Please note that all values here are machine-learned estimates of the indicated method's results, not actual calculations or measurements. Some random noise has been added.

Density functional theory with estimated r2SCAN meta-GGA puts the minimum segregation energy (interface minus semiconductor interior, at the most favourable site) for an interstitial ruthenium atom at the Ge (001) face beneath a layer of LaSi2 (ThSi2 type) (remark: an idealized interface) at about -3.2 eV.
The entry for the LaGe/Ge (110) interface with sulfur at a site normally held by Ge (remark: an idealized interface) records the estimated r2SCAN meta-GGA solute segregation energy (energy with the dopant at its preferred interface site less that with it in the semiconductor) as -4.11 eV.
If estimated r2SCAN meta-GGA is used for Pd on SiGe (110) with the oxygen interstitial at the interface (remark: an idealized interface), the resulting interfacial dopant segregation energy is -1.0 eV.
We report the estimated r2SCAN meta-GGA interface segregation energy (referenced to the dopant inside the semiconductor, negative if the best interface site attracts it) for the Cr_i defect at the junction of ScGe and SiGe (110) (remark: an idealized interface) as about -1.05 eV.
Evaluating the dopant segregation energy (positive if the dopant prefers the semiconductor interior to every interface site) for La5Si3 (relaxed from COD 1531377) on Si (001) with substitutional antimony on the Si site at the interface (remark: an idealized interface) with estimated r2SCAN meta-GGA gives -1.0 eV.
With exchange and correlation described by estimated r2SCAN meta-GGA, the interface segregation energy for the F_i defect placed at the PdCu3-on-Si (111) interface (remark: an idealized interface) is -1.0 eV.
